Neither calculated nor measured, every value below is a machine-learned model's estimate of what the named method would find. Some random noise has been added.

We report the ML-predicted r2SCAN separation energy per unit area (after relaxation, impurity kept on the side that minimizes the energy) for Ba(110)/Ni2Si(210) (Co2Si structure) with 5.6 atoms of Cl per square nanometre between film and substrate (remark: not checked against measurements) as about 1.8 J/m2.
Note that the ML-predicted r2SCAN work of separation for RuAl(110) on VC(001) (rock salt structure) with 2.6 F atoms per square nanometre trapped beneath the film (remark: not checked against measurements) is 1.49 J/m².
ML-predicted r2SCAN puts the relaxed work of adhesion for the TiN(001)/CoSi(001) (FeSi structure) junction incorporating O at a dose of 1.3e15 cm^-2 (remark: not checked against measurements) at 1.97 J/m².
Property: work of adhesion (energy per area to part the interface into relaxed surfaces, leaving the impurity where the energy is lower); system: Co(0001) on TiC(110) (rock salt structure) with Al impurities at 1.3e15 cm⁻² trapped beneath the film (remark: this method has passed no lab check, and failed one on pairs that react); ML-predicted r2SCAN+rVV10 value: 3.1 J/m2.
Density functional theory with ML-predicted r2SCAN puts the work of separation (relaxed separated slabs minus the joined interface, per unit area, with the impurity on its preferred side) for the Pd(001)/Si3N4(0001) (β-silicon nitride structure) interface with 0.15 ML of O (remark: not checked against measurements) at about 1.7 J/m2.
The predicted relaxed separation energy per unit area for Li(110) on α-silicon nitride-type Si3N4(0001) with Mg at a coverage of 0.82 ML where the two meet (remark: this method failed its lab check), using ML-predicted r2SCAN+rVV10, is 1.2 J/m2.
The short answer is that the ML-predicted r2SCAN impurity-modified work of separation for an interface holding H at a dose of 3.1e14 cm^-2 between Mg(0001) and MgO(001) (rock salt structure) (remark: not checked against measurements) is 0.3 J/m².
